{"formula": "Fe(100)–ML BiOBr interface", "xc": "ML-r2SCAN+rVV10 with HSE06 band edges", "remark": "this method failed a lab check", "Φ_Bn [eV]": -0.7}